Surrogate-model predictions

monoclinic Pt6Si5 (001) covered by A15 Nb3Au (111) was studied in ML-predicted r2SCAN+rVV10, where its work of separation W_sep equals 3.92 J/m^2.
Within ML-predicted r2SCAN+rVV10, cubic CuBr (100) covered by orthorhombic Co2Si (100) (remark: this method failed a lab check: work of separation) is found to have a work of separation W_sep of 1.94 J/m^2.